Predictions of a model fitted to DFT for materials that may not exist.

Crystal  Method  Energy per unit interface area [J m-2]
interface between ScAs and ZnO (10-10)  ML-r²SCAN  -1.57